Predictions of a model fitted to DFT for real and hypothetical materials (not calculations):

ML-r2SCAN+rVV10 with HSE06 band edges gives monolayer PbI2 on Co(10-10) (remark: this method failed a lab check) an n-type Schottky barrier of -0.10 eV.

ML-r2SCAN+rVV10 with HSE06 band edges gives the Ti₃C₂Cl₂/ZrS₃ monolayer contact (remark: this method failed a lab check) an n-type Schottky barrier of 0.18 eV.

ML-r2SCAN+rVV10 with HSE06 band edges predicts that the Td-WTe₂/PbI₂ monolayer contact (remark: this method failed a lab check) has an n-type Schottky barrier of 0.41 eV.

ML-r2SCAN+rVV10 with HSE06 band edges predicts that the 1T-TaS₂/SnS monolayer contact (remark: this method failed a lab check) has an n-type Schottky barrier of 1.80 eV.

ML-r2SCAN+rVV10 with HSE06 band edges predicts that the NbC (100)/GaTe monolayer contact (remark: this method failed a lab check) has an n-type Schottky barrier of 0.30 eV.

ML-r2SCAN+rVV10 with HSE06 band edges predicts that monolayer SnSe2 on ZrSiSe (remark: this method failed a lab check) has an n-type Schottky barrier of 0.21 eV.

ML-r2SCAN+rVV10 with HSE06 band edges predicts that monolayer α-In2Se3 (octahedral In down) on Sn(101) (remark: this method failed a lab check) has an n-type Schottky barrier of -0.46 eV.

ML-r2SCAN+rVV10 with HSE06 band edges predicts that the AuIn₂ (111)/MoSe₂ monolayer contact (remark: this method failed a lab check) has an n-type Schottky barrier of 0.61 eV.